These calculated values have been blurred a little, so none is exact

monoclinic Ga2O3, F-Al pair (F_{O}–Al_{Ga}); approximate HSE06; binding energy (positive if they attract) (between neutral defects): 0.07 eV
4H-CSi, N-H pair (N_{i}–H_{i}); approximate HSE06; transition level above valence band (+1/0): 0.81 eV